- hexagonal O<sub>13</sub>Sb<sub>2</sub>W<sub>3</sub> [P-62m, No. 189]: ML-r²SCAN+rVV10 formation energy per atom -1.98 eV/atom
- AgHgBiTe3 [C2221]: ML-r²SCAN, without spin-orbit coupling, over all directions electron effective mass 0.167 m_e
- diamond(001) contacted by Pt<sub>5</sub>Ga<sub>3</sub>: ML-r²SCAN with HSE06 band edges (remark: this method failed a lab check) Φ<sub>Bn</sub> 4.63 eV
- monoclinic Ag<sub>3</sub>Bi<sub>3</sub>S<sub>5</sub>Te<sub>2</sub> [C2/m, No. 12]: ML-r²SCAN+rVV10 ω<sub>p</sub> 1.50 eV
- hexagonal Al<sub>11</sub>LiO<sub>17</sub>(0001) [P6<sub>3</sub>/mmc, No. 194]: ML-r2SCAN valence band maximum below the vacuum level 5.92 eV
- SrCaPd2Zn [Imm2]: ML-r2SCAN estimated bandgap energy 0.00 eV
- amorphous Ta34Se66: ML-r²SCAN+rVV10 (remark: a learned potential made the glass) Young's modulus of elasticity 44.5 GPa
- tetragonal Ag<sub>2</sub>CaCu<sub>2</sub>(103) [I4/mmm, No. 139]: ML-RPBE E<sub>ads</sub>(O) from RPBE -0.53 eV
- amorphous Ge<sub>25</sub>Se<sub>34</sub>Te<sub>41</sub>: ML-r²SCAN+rVV10 (remark: a learned potential made the glass) energy of formation -0.05 eV/atom
- orthorhombic BaGeSe<sub>3</sub> [Cmce, No. 64], temperature: 300: ML-r²SCAN+rVV10 lattice contribution to the thermal conductivity at 300 K (directional average, single isotope per element, r2SCAN + BTE) 0.62 W/m·K
- triclinic Ce<sub>6</sub>Cu<sub>9</sub>MoS<sub>18</sub>Se<sub>4</sub>Th<sub>3</sub> [P1, No. 1]: ML-HSE06 estimated bandgap energy 1.53 eV
- rhombohedral MnO<sub>3</sub>Th [R3c, No. 161]: ML-HSE06, on the structure from r²SCAN ε<sub>∞</sub> (HSE06) 4.40